Np1 S4 Sn1 Ti1 U1 in Fm3̄m, #225; ML-r2SCAN; absorption of a small sphere in water (700 to 1350 nm): 9.9 μm²/μm³
Ag1 Rh2 Si1 in P4/mmm, #123; ML-r2SCAN; absorption of a small sphere in water (700 to 1350 nm): 5.84 μm²/μm³
Cu1 Ga3 La2 Zn4 in P4̄m2, #115; ML-r2SCAN; absorption of a small sphere in water (700 to 1350 nm): 6.00 μm²/μm³
Fe2 Ge1 Mn1 N1 in P4/mmm, #123; ML-r2SCAN; absorption of a small sphere in water (700 to 1350 nm): 5.02 μm²/μm³
Ba1 Ge3 Ti3 in Pm3̄n, #223; ML-r2SCAN; absorption of a small sphere in water (700 to 1350 nm): 5.12 μm²/μm³
Ba3Ir in Pnma; ML-r2SCAN; absorption of a small sphere in water (700 to 1350 nm): 8.57 μm²/μm³
In1 Mg8 in I4/mmm, #139; ML-r2SCAN; absorption of a small sphere in water (700 to 1350 nm): 1.29 μm²/μm³
Ge5 Lu4 S2 Sc6 Se3 in P4/mmm, #123; ML-r2SCAN; absorption of a small sphere in water (700 to 1350 nm): 6.35 μm²/μm³
Ca1 Ir3 Zn4 in I4/mmm, #139; ML-r2SCAN; absorption of a small sphere in water (700 to 1350 nm): 5.17 μm²/μm³
La18 S5 Sn10 Te5 in P4/n, #85; ML-r2SCAN+rVV10; absorption of a small sphere in water (700 to 1350 nm): 6.87 μm²/μm³
Y3Co2Ge3 in Cmcm; ML-r2SCAN; absorption of a small sphere in water (700 to 1350 nm): 5.62 μm²/μm³
YCoAl2 in R-3m; ML-r2SCAN; absorption of a small sphere in water (700 to 1350 nm): 6.19 μm²/μm³
BaP2Al6 in P6/mmm; ML-r2SCAN; absorption of a small sphere in water (700 to 1350 nm): 3.97 μm²/μm³
Sc4 Se2 Si1 Te1 in P2/m, #10; ML-r2SCAN; absorption of a small sphere in water (700 to 1350 nm): 9.8 μm²/μm³
Pd5 Pt1 Zr2 in Pbam, #55; ML-r2SCAN; absorption of a small sphere in water (700 to 1350 nm): 1.39 μm²/μm³
Ru3 Ta2 in Fdd2, #43; ML-r2SCAN; absorption of a small sphere in water (700 to 1350 nm): 3.04 μm²/μm³